Estimates for ideal, clean interfaces

When Ccce AuSn4(001) on I41/amd ZrSiO4(100) is calculated with surrogate r2SCAN+rVV10 (remark: this method failed a lab check: work of separation), the ideal work of separation (W_sep) is 0.57 J m-2. When the BaNb7O9(001)/K2MgH4(001) interface is calculated with surrogate r2SCAN+rVV10 (remark: this method failed a lab check: work of separation), the ideal work of separation (W_sep) is 1.55 J m-2. When P63/mmc Ru(0001) on P4/nmm PbBrF(001) is calculated with surrogate r2SCAN+rVV10 (remark: this method failed a lab check: work of separation), the ideal work of separation (W_sep) is 0.64 J m-2. When the InBi(102)/Co2Si(001) interface is calculated with surrogate r2SCAN+rVV10, the ideal work of separation (W_sep) is 1.88 J m-2. We ran surrogate r2SCAN+rVV10 on a Ba(110)/B-ended ReB2(0001) stack (remark: this method has passed no lab check, and failed one on pairs that react) and found that its separation work is 2.35 J m-2. We ran surrogate r2SCAN+rVV10 on I4/mmm Hf3Te2(001) on Im-3m Na(110) and found that its ideal work of separation (W_sep) is 0.6 J m-2. We ran surrogate r2SCAN+rVV10 on the ZrB2(10-11)/MgCN2(01-12) interface (remark: this method failed a lab check: work of separation) and found that its ideal work of separation (W_sep) is 0.82 J m-2. When the Nb4O5(100)/MgSiN2(100) interface is calculated with surrogate r2SCAN+rVV10 (remark: this method failed a lab check: work of separation), the ideal work of separation (W_sep) is 2.96 J m-2. We ran surrogate r2SCAN+rVV10 on the SrRuO3(100)/InTe(111) interface and found that its ideal work of separation (W_sep) is 1.5 J m-2. When a La(001)/TiSi-ended Ti5Si3(10−11) stack is calculated with surrogate r2SCAN+rVV10 (remark: this method has passed no lab check, and failed one on pairs that react), the separation work is 2.62 J m-2. When the ScSe(100)/YSi(001) interface is calculated with surrogate r2SCAN+rVV10, the ideal work of separation (W_sep) is 1.35 J m-2. We ran surrogate r2SCAN+rVV10 on the KF(100)/InGaSb2(100) [zincblende (110)] interface and found that its ideal work of separation (W_sep) is 0.27 J m-2. We ran surrogate r2SCAN+rVV10 on P6/mmm SrPd5(0001) on Pm-3m Pd3Sn(111) and found that its ideal work of separation (W_sep) is 3.25 J m-2. When the ZrSi(010)/WC(10-10) interface is calculated with surrogate r2SCAN+rVV10, the ideal work of separation (W_sep) is 3.76 J m-2. When I-42d AgAlSe2(101) on Fd-3m C(110) is calculated with surrogate r2SCAN+rVV10, the ideal work of separation (W_sep) is 1.38 J m-2. When the MoB2(10-14)/PdTe(10-10) interface is calculated with surrogate r2SCAN+rVV10, the ideal work of separation (W_sep) is 1.63 J m-2. We ran surrogate r2SCAN+rVV10 on Fm-3m Al(110) on Fd-3m NdPt2(110) and found that its ideal work of separation (W_sep) is 3.75 J m-2. We ran surrogate r2SCAN+rVV10 on the CuSe2(010)/TiC(100) interface and found that its ideal work of separation (W_sep) is 0.99 J m-2. When the Pd3B(001)/GdGaO3(001) interface is calculated with surrogate r2SCAN+rVV10 (remark: this method failed a lab check: work of separation), the ideal work of separation (W_sep) is 2.18 J m-2. When the Ta4AlC3(0001)/BaSe(100) interface is calculated with surrogate r2SCAN+rVV10 (remark: this method failed a lab check: work of separation), the ideal work of separation (W_sep) is 1.22 J m-2. We ran surrogate r2SCAN+rVV10 on the Ti8C5(01-15)/CaSO4(001) interface (remark: this method failed a lab check: work of separation) and found that its ideal work of separation (W_sep) is 0.7 J m-2. When the LaOBr(001)/AgLaOS(001) interface is calculated with surrogate r2SCAN+rVV10, the ideal work of separation (W_sep) is 0.55 J m-2. We ran surrogate r2SCAN+rVV10 on Fd-3m ScNi2(110) on P63/mmc Zr(0001) and found that its ideal work of separation (W_sep) is 4.22 J m-2. We ran surrogate r2SCAN+rVV10 on the Ta2B(001)/ThOSe(001) interface (remark: this method failed a lab check: work of separation) and found that its ideal work of separation (W_sep) is 2.34 J m-2. When Pm-3m VIr3(111) on P-31m Ta2N(11-2-1) is calculated with surrogate r2SCAN+rVV10, the ideal work of separation (W_sep) is 4.98 J m-2. When Pm-3n Nb3Sn(111) on P63mc Ru7B3(0001) is calculated with surrogate r2SCAN+rVV10, the ideal work of separation (W_sep) is 5.46 J m-2. When the SiTe2(0001)/hexagonal MoS2(0001) interface is calculated with surrogate r2SCAN+rVV10 (remark: this method failed a lab check: work of separation), the ideal work of separation (W_sep) is 0.3 J m-2. We ran surrogate r2SCAN+rVV10 on the TiAl3(112)/ZrC(100) interface and found that its ideal work of separation (W_sep) is 2.37 J m-2. We ran surrogate r2SCAN+rVV10 on the Co2MnGe(100)/LaRh2(111) interface and found that its ideal work of separation (W_sep) is 3.23 J m-2. When the Ca(111)/SrMg(111) interface is calculated with surrogate r2SCAN+rVV10, the ideal work of separation (W_sep) is 1.04 J m-2. We ran surrogate r2SCAN+rVV10 on an Os(0001)/polar orthorhombic hafnia-structured ZrO2(210) stack (remark: this method failed a lab check: a work of adhesion's change between two substrates) and found that its separation work is 1.93 J m-2. We ran surrogate r2SCAN+rVV10 on the CuS(0001)/MgO2H2(0001) interface (remark: this method failed a lab check: work of separation) and found that its ideal work of separation (W_sep) is 0.38 J m-2.